NpN3 in P63/mmc by ML-DFT (r2SCAN) => minimum plasma energy ħω_p 1.44 eV
Ni₂RhZn₃ in Cmmm, no. 65 by ML-DFT (r2SCAN) => minimum plasma energy ħω_p 4.45 eV
Ta₂RhSe₄ in C2/m, no. 12 by ML-DFT (r2SCAN) => minimum plasma energy ħω_p 1.95 eV
Mg₂Sb₃ in Imma, no. 74 by ML-DFT (r2SCAN) => minimum plasma energy ħω_p 3.72 eV
La₄RuPd in C2/c, no. 15 by ML-DFT (r2SCAN) => minimum plasma energy ħω_p 1.98 eV
Sn₄Ba in I4/m, no. 87 by ML-DFT (r2SCAN) => minimum plasma energy ħω_p 4.20 eV
Ba₃La₇Ge₂ in R-3m, no. 166 by ML-DFT (r2SCAN) => minimum plasma energy ħω_p 1.19 eV
CaRu₂GeC in Cmcm, no. 63 by ML-DFT (r2SCAN) => minimum plasma energy ħω_p 2.81 eV
Sc₃Pt₄Sn₄ in Immm, no. 71 by ML-DFT (r2SCAN) => minimum plasma energy ħω_p 1.96 eV
Ni₂CoZn in Cmmm, no. 65 by ML-DFT (r2SCAN) => minimum plasma energy ħω_p 5.38 eV
Mg₂Ca₃Sn₄ in P2₁/c, no. 14 by ML-DFT (r2SCAN) => minimum plasma energy ħω_p 1.62 eV
Ba₃Rh₂Si₃ in Cmcm, no. 63 by ML-DFT (r2SCAN) => minimum plasma energy ħω_p 1.41 eV